Machine-learning estimates, not calculations

| formula | case | functional | remark | result |
|---|---|---|---|---|
| ceria (CeO2) | Mo_{Ce}-Al_{Ce} complex | estimated HSE06 hybrid DFT | shallow levels aren't counted | transition level ε(+2/+1) measured from the VBM 0.72 eV |
| sphalerite (zinc sulfide) | F_{i}-N_{S} complex | surrogate HSE06 hybrid DFT | shallow levels aren't counted | transition level ε(−1/−2) measured down from the CBM 1.99 eV |
| cubic scandium oxide | v_{O}-Al_{Sc} complex | ML-predicted HSE06 hybrid DFT | shallow levels aren't counted | transition level ε(+1/0) measured from the VBM 4.39 eV |
| hexagonal boron nitride | Sn_{B}-Nb_{B} complex | ML-estimated HSE06 hybrid DFT | - | association energy (Nb_{B} (q = 0) + Sn_{B} (q = 0) ⇌ (Nb_{B}-Sn_{B}) (q = 0), positive if bound) 1.34 eV |